Within ML-r²SCAN, a-SiYOxNy (Si:Y = 54:46, O:N = 77:23) (remark: a learned potential made the glass) is found to have a formation energy of -2.88 eV/atom.

The (10-11) facet of K₂Bi₂Te₃ [R-3m] was studied in ML-r2SCAN+rVV10, where its work function equals 3.77 eV.

Within ML-r2SCAN+rVV10, Os (0001) deposited on Al-ended γ-LiAlO2-type LiAlO₂ (101) (remark: this method failed a lab check) is found to have a work of separation of 1.76 J m-2.

ScF₂Cu₉ [P6₃/mmc] was studied in ML-r²SCAN, where its B_0 equals 133 GPa.

Within ML-r²SCAN, Ti2Ga on Si(001) is found to have an areal energy density of the interface of 0.35 J m-2.

Within ML-r2SCAN with HSE06 band edges, HfSi/H-terminated diamond (110) (remark: this method failed a lab check) is found to have an n-type Schottky barrier height of 4.82 eV.

Within ML-r²SCAN, LiGa₂PN₄ [I-4] is found to have a low-frequency dielectric constant of 9.3.

Within ML-r2SCAN+rVV10, the PdBi₂/1L-BiOBr junction is found to have a work per unit area to rigidly separate the interface of 0.28 J m-2.

Within ML-r2SCAN+rVV10, Cs₃ThCdCuS₅ [Amm2] (remark: without LO-TO splitting) is found to have a highest-frequency Γ mode without LO–TO splitting of 336 1/cm.

the SiGe₃–amorphous TaO₁.₈₂N₀.₄₅ interface was studied in ML-r2SCAN with hybrid band edges (remark: a learned potential made the glass; this method failed a lab check), where its conduction-edge offset (Ta₁O₁.₈₂N₀.₄₅ minus SiGe₃) equals 0.90 eV.

the Pt₃Sn (111)/1L-Bi₂Te₃ junction was studied in ML-r2SCAN+rVV10, where its work per unit area to rigidly separate the interface equals 1.13 J m-2.

Ti4GeAsN2 [P-6m2] was studied in ML-r²SCAN, where its formation energy per atom equals -1.36 eV/atom.

Within ML-HSEsol, RuIn₃₂As₇Si₂₄ [P1] is found to have an estimated E_g of 0.37 eV.

Within ML-r2SCAN+rVV10, a-Ge₁₀Sb₂₁Se₅₈Sn₁₁ (remark: a learned potential made the glass) is found to have a density of 5.12 g/cm³.

SrB2C2 [I4/mcm] was studied in ML-r²SCAN (remark: without LO-TO splitting), where its highest-frequency Γ mode without LO–TO splitting equals 1237 1/cm.

Y₄Rh₃In [P4/mmm] was studied in ML-r²SCAN, where its B_0 equals 97 GPa.